Formula; Theory; Remark; Result
film of a-Al0.7Ga0.3O1.5 on 3C-SiC; ML-r²SCAN with hybrid band edges; "a learned potential made the glass; this method failed a lab check"; conduction-band offset ΔEc (Al0.7Ga0.3O1.5 minus 3C-SiC) 1.4 eV
film of a-Zr0.8Si0.2O2 on GaAs; ML-r²SCAN with hybrid band edges; "a learned potential made the glass; this method failed a lab check"; conduction-band offset ΔEc (Zr0.8Si0.2O2 minus GaAs) 1.8 eV